Calculated results with some random noise added

- monoclinic HfO2, La_Hf-Ta_Hf complex: approximate HSE06 binding energy for La_Hf(-1) + Ta_Hf(+1) → La_Hf–Ta_Hf(0) 0.21 eV